Surrogate-model predictions

P63/m Nb3S4(10-10) covered by P63/mmc MnBi(10-10) / estimated r2SCAN+rVV10 / work of separation 1.07 J/m²
P-3m1 Co2AlSi2(11-20) covered by Fm-3m LaBi(100) / estimated r2SCAN+rVV10 / work of separation 1.73 J/m²